# Predictions of a model fitted to DFT for possibly hypothetical materials (not calculations)

We ran ML-r²SCAN with HSE06 band edges on AuGa on an α-Ga₂O₃ (0001) substrate (remark: this method failed a lab check) and found that its hole barrier is 3.6 eV.